Values estimated by a neural network for known or invented materials.

Within ML-r2SCAN+rVV10 with HSE06 band edges, cubic ZrO2(110) grown on hexagonal MgMoN2(10-12) is found to have a barrier height for electrons going from MgMoN2 to ZrO2 of -0.03 eV. Within ML-r2SCAN+rVV10 shifted to the HSE06 gap, C13H9GeNO5 in C2/c is found to have an estimated onset–gap separation (E_onset − E_gap) of 0.049 eV. BiNi3 in Pmmn was studied in ML-DFT (r2SCAN), where its energy of the lowest-lying plasmon equals 15.7 eV. Within ML-DFT (r2SCAN), Zr7TiGa8Sb8O48 in Pc is found to have an elastic constant C44 of 101.4 GPa. Within ML-DFT (r2SCAN), MnZnCu5Sb2Au5 in R3m is found to have an energy of the lowest-lying plasmon of 12.4 eV. Within ML-DFT (r2SCAN), ErMn2 in P63/mmc is found to have a Debye temperature TD of 300 K. Within ML-r2SCAN+U and HSE06, CaZnNiTi3O9 in P3 is found to have a (k_t²)_max of 0.24 %. La6Sb2As3Se in Pmm2 was studied in ML-r2SCAN+rVV10, where its density of states at the Fermi energy including spin-orbit interaction equals 0.243 per eV per atom. PtSiS in Pca21 was studied in ML-DFT (r2SCAN), where its highest thickness-shear piezoelectric coupling K² equals 0.4 %. Within ML-DFT (r2SCAN), In4Ag4Hg2Te5S5 in Cm (at 300 K) is found to have a heat capacity at constant volume (Cv) of 1.35 MJ/(m³ K). C4H8CaCl2N8 in P21/c was studied in ML-r2SCAN+rVV10, where its elastic constant C13 equals 18 GPa. Within ML-hybrid DFT (HSE06), Nd_Ba in BaTe in Fm-3m (remark: further charges may be stable; 4f levels left out) is found to have a donor level (+/0) below Ec of 0.04 eV. RhTa7O19 in R3c was studied in ML-DFT (r2SCAN), where its elastic constant C44 equals 71.4 GPa. SrRhGe2Si in I4mm was studied in ML-DFT (r2SCAN), where its bare intraband plasma frequency ħω_p equals 4.49 eV. Within ML-DFT (r2SCAN), Sc4CuRh3 in C2/m is found to have a Fermi-level density of states of 0.483 per eV per atom. Within ML-r2SCAN+rVV10, B3N3H2(100) in Pmmn is found to have an estimated band gap energy at the crystal face of 3.73 eV.